Machine-learning estimates for real and hypothetical materials:

We ran ML-r²SCAN+rVV10 on amorphous Hf65Si18Zr10Sr7 oxide (remark: a learned potential made the glass) and found that its gravimetric density is 7.40 g/cm³.